Output of a DFT surrogate for possibly hypothetical materials (not first-principles results):

formula, symmetry, method, remark, result
"junction between β-In₀.₂₅Al₀.₇₅GaO₃ and β-In₀.₅Al₀.₅GaO₃, strained to β-Al₁.₂₅Ga₀.₇₅O₃ (010)", -, an ML model of a dielectric-dependent hybrid + spin-orbit coupling, this method failed a lab check, E_v(β-Al₀.₇₅In₀.₂₅GaO₃) - E_v(β-Al₀.₅In₀.₅GaO₃) -0.22 eV
BaV₄O₁₀·4H₂O (001), "P1̄, triclinic", ML-r2SCAN+U, -, E_vac − E_VBM 5.74 eV